Estimated by a model fitted to DFT

ML-estimated r2SCAN+rVV10 gives P-3m1 SrMg2As2(0001) on P63mc PbI2(0001) [4H polytype] a work of separation per unit area of 0.28 J m⁻².
ML-estimated r2SCAN+rVV10 gives a NaTmS2(0001)/MgSe(100) junction a work of separation per unit area of 0.33 J m⁻².
ML-estimated r2SCAN+rVV10 predicts that a RuB2(001)/BeF2(10-11) junction (remark: this method failed a lab check: work of separation) has a work of separation per unit area of 0.94 J m⁻².
ML-estimated r2SCAN+rVV10 gives a NiSi2(111)/CuSe2(010) junction a work of separation per unit area of 1.05 J m⁻².
ML-estimated r2SCAN+rVV10 gives a NiSi2(111)/SiSe2(110) junction (remark: this method failed a lab check: work of separation) a work of separation per unit area of 0.26 J m⁻².
ML-estimated r2SCAN+rVV10 predicts that Pm-3m LaCd(110) on Pbam Ru5Si3(110) has a work of separation per unit area of 3.33 J m⁻².
ML-estimated r2SCAN+rVV10 gives a ScGe2(010)/PrHg(111) junction a work of separation per unit area of 2.34 J m⁻².
ML-estimated r2SCAN+rVV10 predicts that Cmcm TaB(010) on Pm-3m AuZn(110) has a work of separation per unit area of 3.62 J m⁻².
ML-estimated r2SCAN+rVV10 predicts that a ScPO4(110)/SiSe2(100) junction has a work of separation per unit area of 0.18 J m⁻².
ML-estimated r2SCAN+rVV10 gives a ScGe(001)/Ag(100) junction a work of separation per unit area of 1.72 J m⁻².
ML-estimated r2SCAN+rVV10 gives P63/mmc Cd(0001) on F-43m ZnS(111)A (remark: this method failed a lab check: work of separation) a work of separation per unit area of 0.68 J m⁻².
ML-estimated r2SCAN+rVV10 predicts that Y(0001) on top of baddeleyite-structured HfO2(−111) (remark: this method failed a lab check: a work of adhesion's change between two substrates) has an interface separation energy of 1.95 J m⁻².